# Predictions of a model fitted to DFT for materials that may not exist (not calculations)

When HgMn2SeS2 [Cmc21, orthorhombic] is calculated with ML-r2SCAN+rVV10, the net magnetic moment is 0.000 μB per atom. When amorphous Ta79Mg16Sr5 oxynitride with 17% N is calculated with ML-r2SCAN+rVV10 (remark: a learned potential made the glass), the mean coordination of the cations is 5.57. When La(OH)S [P4mm, tetragonal] is calculated with ML-r2SCAN + spin-orbit coupling, the valence spin splitting coefficient α is 0.0816 eV Å. When Cu3BeO4 [Pmn21, orthorhombic] is calculated with ML-r²SCAN, the hydrostatic bulk modulus is 147 GPa.